Task: estimate the ML-r2SCAN+rVV10 result for Tl2Cd3Se4 (P-3m1).
Answer: shear modulus 15.3 GPa

Q: What does ML-r2SCAN+U give for monoclinic Fe3N2O8 (#14)?
A: The shear modulus is 30.6 GPa.

Task: estimate the ML-r2SCAN+rVV10 result for RbAgCl4 (C2/c).
Answer: shear modulus 6.0 GPa

Task: estimate the ML-DFT (r2SCAN) result for tetragonal Eu-Ga-Bi compound Eu5Ga2Bi (#140).
Answer: shear modulus 18.7 GPa

Task: estimate the ML-DFT (r2SCAN) result for tetragonal Ag2CoGaTe4 (silver cobalt gallium telluride) (#82).
Answer: shear modulus 14.3 GPa

Task: estimate the ML-r2SCAN+rVV10 result for tetragonal CdPbAs8 (cadmium lead arsenide) (#97).
Answer: shear modulus 21.2 GPa

Task: estimate the ML-r2SCAN+rVV10 result for tetragonal SeGe4 (#139).
Answer: shear modulus 39.7 GPa

Q: What does ML-DFT (r2SCAN) give for Sr2YCu3O7 (Pmmm)?
A: The shear modulus is 67 GPa.

Q: What does ML-DFT (r2SCAN) give for monoclinic La4Ga3Sb15Ru13Pt3 (#10)?
A: The shear modulus is 72 GPa.

Task: estimate the ML-DFT (r2SCAN) result for Mo4PdAu (Pmma).
Answer: shear modulus 86 GPa

Task: estimate the ML-DFT (r2SCAN) result for monoclinic Ca12P5N2 (#12).
Answer: shear modulus 25.1 GPa

Task: estimate the ML-DFT (r2SCAN) result for monoclinic In-Ni-Pt compound In2Ni45Pt3 (#11).
Answer: shear modulus 87 GPa

Task: estimate the ML-DFT (r2SCAN) result for orthorhombic Y9Mg2Sc6PIr3 (#25).
Answer: shear modulus 27.0 GPa

Task: estimate the ML-r2SCAN+rVV10 result for tetragonal La4HfSb2 (lanthanum hafnium antimonide) (#122).
Answer: shear modulus 26.5 GPa

Q: What does ML-DFT (r2SCAN) give for tetragonal MgN4Zn8 (#136)?
A: The shear modulus is 49 GPa.

Q: What does ML-r2SCAN+rVV10 give for rhombohedral K3Tl4InBr8 (potassium thallium indium bromide) (#166)?
A: The shear modulus is 7.4 GPa.